Predictions of a model fitted to DFT for real and hypothetical materials (not simulated directly)

HfGe2 on ZnO(000-1) was studied in ML-r2SCAN with HSE06 band edges (remark: this method failed a lab check), where its n-SBH equals 0.31 eV.

the Ni2In/diamond (100) interface was studied in ML-r2SCAN with HSE06 band edges (remark: this method failed a lab check), where its n-SBH equals 4.35 eV.

Within ML-r2SCAN with HSE06 band edges, the ScAl3/Si (110) interface, with B segregation (remark: this method failed a lab check) is found to have an n-SBH of 0.50 eV.

Ir2Si on Ga2AsP(001) was studied in ML-r2SCAN with HSE06 band edges (remark: this method failed a lab check), where its n-SBH equals 1.08 eV.

Within ML-r2SCAN with HSE06 band edges, the Mo/AlGaN2 (000-1) interface (remark: this method failed a lab check) is found to have an n-SBH of 1.90 eV.

the V3Pd/In2AsP (110) interface was studied in ML-r2SCAN with HSE06 band edges (remark: this method failed a lab check), where its n-SBH equals -0.06 eV.

the YGe/4H-SiC (0001) interface was studied in ML-r2SCAN with HSE06 band edges (remark: this method failed a lab check), where its n-SBH equals 1.15 eV.

the IrO2/AlGaN2 (10-10) interface was studied in ML-r2SCAN with HSE06 band edges (remark: this method failed a lab check), where its n-SBH equals 2.44 eV.

Within ML-r2SCAN with HSE06 band edges, the OsB2/diamond (111) interface (remark: this method failed a lab check) is found to have an n-SBH of 4.62 eV.

the Zr3Cu4Si2/GaAs (110) interface was studied in ML-r2SCAN with HSE06 band edges (remark: this method failed a lab check), where its n-SBH equals 0.46 eV.

Within ML-r2SCAN with HSE06 band edges, the Zr3Cu4Si2/InGaP2 (110) interface (remark: this method failed a lab check) is found to have an n-SBH of 0.73 eV.

the ScGa/3C-SiC (100) interface was studied in ML-r2SCAN with HSE06 band edges (remark: this method failed a lab check), where its n-SBH equals 0.34 eV.

the BePd/ZnO (0001) interface was studied in ML-r2SCAN with HSE06 band edges (remark: this method failed a lab check), where its n-SBH equals -0.74 eV.

Hf5Sn3 on ZnO(10-10) was studied in ML-r2SCAN with HSE06 band edges (remark: this method failed a lab check), where its n-SBH equals -0.33 eV.

Within ML-r2SCAN with HSE06 band edges, the Ni3Si/diamond (110) interface (remark: this method failed a lab check) is found to have an n-SBH of 4.37 eV.

the Ti3Ir/AlN (000-1) interface was studied in ML-r2SCAN with HSE06 band edges (remark: this method failed a lab check), where its n-SBH equals 1.61 eV.